None of the values below was calculated or measured; each is a machine-learned estimate of what the named method would yield. Some random noise has been added.

ML-HSE06 puts the pair binding energy (neutral charge states, negative if unbound) for the nearest-neighbour configuration of Be occupying one Zn site and one Cl atom in place of a host O atom in ZnO (P63mc) at 0.9 eV.
For the neutral binding energy (referenced to the two isolated neutral defects, positive if pairing is favoured) for an extra Fe atom between lattice sites paired with Sb occupying one Al site at nearest-neighbour distance in Al2O3 (R-3c), the ML-HSE06 value is 1.0 eV.
Here the binding energy for InGaZnO4 (P2/m) containing a single Zn vacancy and one W atom in place of a host Zn atom as nearest neighbours (remark: all defects neutral) is given by ML-HSE06 as 4.20 eV.
The ML-HSE06 prediction for the neutral-state binding energy of a pair of adjacent defects in ZnO (P63mc) comprising the Mo-on-Zn substitution and the Ba-on-Zn substitution is 0.5 eV.
At the ML-HSE06 level, the pair stabilization energy (energy saved by combining two neutral defects into a neutral complex) for the Li_i defect directly beside the Sn-on-Zr substitution in ZrSiO4 is 1.07 eV.
ML-HSE06 neutral-pair binding energy for an extra Zn atom between lattice sites in the first coordination shell of a single Ru interstitial in C (Fd-3m): about 4.4 eV.
Using ML-HSE06, we find that the defect binding energy (pair and separate parts all uncharged, positive means bound) for a complex of the W_i defect and one B atom in an interstitial position at nearest-neighbour separation in hafnon, HfSiO4 is 0.95 eV.
With the ML-HSE06 functional, the pair binding energy (neutral charge states, negative if unbound) for the nearest-neighbour pair of the Zr-on-Ga substitution and one B atom in an interstitial position in Ga2O3 works out to -0.2 eV.
ML-HSE06 predicts the binding energy (cost of moving the two defects far apart, all species neutral) for a defect pair in BAs with a vacancy left by a missing B atom next to substitutional Sc on the B site to be about 3.2 eV.
At the ML-HSE06 level, the neutral-pair binding energy (positive when the pair is more stable than its separate neutral parts) for the 1NN complex of a single S atom replacing O with an extra Ag atom between lattice sites in bixbyite In2O3 is about -0.04 eV.
For the vanadium-on-C substitution and an interstitial Nb atom side by side in C, the pairing energy (isolated neutral defects minus neutral pair, positive if bound) at the ML-HSE06 level of theory is about 5.07 eV.
Note on interstitial Ta with the Cl interstitial as its nearest neighbour in La2O3 (P-3m1): pairing energy (isolated neutral defects minus neutral pair, positive if bound) with ML-HSE06 is 4.4 eV.
The ML-HSE06 functional places the association energy (energy released on pairing, with all species neutral) for the 1NN complex of the Ti vacancy with one Sc atom in an interstitial position in rutile TiO2 at about 8.38 eV.
